Approximate values from a learned model for possibly hypothetical materials (not simulated directly)

Al3C3Nd (space group P-6m2), (0001) face by ML-r²SCAN → E_surf 1.65 J/m²
B2LiMnO5 (space group P2_1/c) by ML-r²SCAN+U → E_form -2.44 eV/atom
Cd2O8Sn3 (space group P4_332), (210) face by ML-r²SCAN → ionization potential (IP) 6.52 eV
YP3N6 (space group Pa-3), (211) surface by ML-r²SCAN → ionization potential (IP) 5.41 eV
P0.47B0.28Ta0.25O2.22 glass by ML-r²SCAN (remark: a learned potential made the glass) → static k value 7.5
LaSiOxNy glass (La:Si = 60:40, O:N = 62:38) by an ML model of a learned potential → ρ 5.21 g/cm3
AlH6MnNa (space group P312) by ML-r²SCAN → electron effective mass 1.92 m_e
Hf2NPd (space group P2_1/m), (10-3) face by ML-RPBE → DFT (RPBE) adsorption energy for O* -2.40 eV
Be4B on AlGaN2(000-1) by ML-r²SCAN with HSE06 band edges (remark: this method failed a lab check) → electron Schottky barrier 1.39 eV
Hg2MnTe3 (space group Pnma), (100) face, from the bulk band edges by ML-HSE → ionization potential (IP) 5.46 eV
RuB2/GaN(000-1) by ML-r²SCAN with HSE06 band edges (remark: this method failed a lab check) → electron Schottky barrier 0.28 eV
largely disordered CrHf on amorphous HfO2 by ML-r²SCAN (remark: a learned potential made the glass; this method failed a lab check) → effective metal work function 3.56 eV
NbTa/a-HfO2 by ML-r²SCAN (remark: a learned potential made the glass) → unrelaxed W_sep 3.24 J/m²
Pu2CuRh2Se3O4 (space group P-62m) by ML-r²SCAN+rVV10 → plasma energy 1.13 eV
AlAs1−xSbx (x = 0.1875)/MgS0.5625Se0.3125Te0.125, pseudomorphic on InP(001) by ML-HSE06 + SOC (remark: this method failed a lab check) → VBO (AlAs0.8125Sb0.1875 relative to MgS0.5625Se0.3125Te0.125) 1.48 eV
Bi3ScGa8 (space group R-3m) by ML-r²SCAN → bulk modulus B0 54 GPa
Bi3CuZr5 (space group P6_3/mcm), (10-10) face by ML-r²SCAN → E_vac − EF 4.03 eV
Al2As4SnZn (space group I-42m), (102) face by ML-r²SCAN → ionization potential (IP) 5.32 eV
C9H6CoN6O2 (space group C2/m), (11-2) face by ML-r²SCAN+rVV10 → ionization potential (IP) 5.33 eV
Ir2Mg2Ti (space group I4/mmm) by ML-DFT-LDA → E_form -0.58 eV/atom
amorphous Mo58In42 oxide by ML-r²SCAN with HSE06's shift (remark: a learned potential made the glass; this method failed a lab check) → predicted Tauc gap energy ET 3.87 eV
TiW(100) [bcc (100)] on LaTaO4(100) by ML-r²SCAN+rVV10 (remark: this method failed a lab check) → W_sep 1.82 J/m²
Ba2Bi6Sc3Sr11 (space group R-3m) by ML-r²SCAN+rVV10 → bulk modulus B0 24.4 GPa
InSbSn (space group P3m1), (10-11) face by ML-r²SCAN+rVV10 → E_surf 0.58 J/m²